Estimates for ideal, clean interfaces

I4/mmm ZrH2(112) on P4/mmm TiAl(110)
functional: ML-estimated r²SCAN+rVV10
separation work: 2.38 J m-2